Estimates for ideal, clean interfaces

* Ni(111) deposited on BeO(11−20) (wurtzite structure): ML-estimated r2SCAN+rVV10 (remark: this method failed a lab check: a work of adhesion's change between two substrates) work of separation 0.91 J/m²
* fcc Ni(110)/hexagonal C(0001) junction: ML-estimated r2SCAN+rVV10 work of separation 0.86 J/m²
* tetragonal TiAl(101)/orthorhombic SnS(100) junction: ML-estimated r2SCAN+rVV10 (remark: this method failed a lab check: work of separation) work of separation 1.61 J/m²
* MoSi2-type TaNi2(001)/NaCl-type ThGe(100) junction: ML-estimated r2SCAN+rVV10 work of separation 3.53 J/m²
* Cmcm BaPd(010) on P-3m1 PtSe2(0001): ML-estimated r2SCAN+rVV10 work of separation 1.04 J/m²
* Zn(0001) deposited on BaF2(110) (fluorite structure): ML-estimated r2SCAN+rVV10 (remark: this method failed a lab check: a work of adhesion's change between two substrates) work of separation 0.41 J/m²
* fcc Ag(100)/monoclinic Sc2Si2O7(010) junction: ML-estimated r2SCAN+rVV10 (remark: this method failed a lab check: work of separation) work of separation 0.77 J/m²
* P-62m Pd2Ge(11-21) on Pm-3m VTc(111): ML-estimated r2SCAN+rVV10 work of separation 3.83 J/m²
* tetragonal ScVO4(101)/cubic ErAuSn(110) junction: ML-estimated r2SCAN+rVV10 work of separation 1.64 J/m²
* tetragonal Ti3Ge(110)/rhombohedral MoB2(10-11) junction: ML-estimated r2SCAN+rVV10 work of separation 4.14 J/m²
* R32 Ni3S2(10-11) on I41md TaAs(001): ML-estimated r2SCAN+rVV10 work of separation 3.48 J/m²
* Fm-3m Cu(100) on Pm-3m FeNi3(100): ML-estimated r2SCAN+rVV10 work of separation 4.72 J/m²